Estimated by a model fitted to DFT

Within estimated r²SCAN+rVV10, P-62m TaN(11-20) on Pm-3m Na3OCl(100) (remark: this method failed a lab check: work of separation) is found to have a work of separation of 1.27 J/m².
the PrCd(110)/GeSe(100) interface was studied in estimated r²SCAN+rVV10 (remark: this method failed a lab check: work of separation), where its work of separation equals 1.45 J/m².
Within estimated r²SCAN+rVV10, Pnnm CrB4(100) on P4/mbm Nb3B2(111) is found to have a work of separation of 5.19 J/m².
Within estimated r²SCAN+rVV10, the hexagonal La(0001)/BP(111)B interface (remark: this method failed a lab check: work of separation) is found to have a work of separation of 3.15 J/m².
Al3Sc(111) on an Al-terminated Ti3AlC2(0001) (312 MAX structure) substrate was studied in estimated r²SCAN+rVV10 (remark: this method has passed no lab check, and failed one on pairs that react), where its work of separation equals 2.39 J/m².
Fm-3m InTe(100) on P63/mmc Pm(0001) was studied in estimated r²SCAN+rVV10, where its work of separation equals 2.1 J/m².
the YScO3(001)/InGaP2(100) [zincblende (110)] interface was studied in estimated r²SCAN+rVV10, where its work of separation equals 1.54 J/m².
the Sn(101)/TiRe(110) interface was studied in estimated r²SCAN+rVV10, where its work of separation equals 3.17 J/m².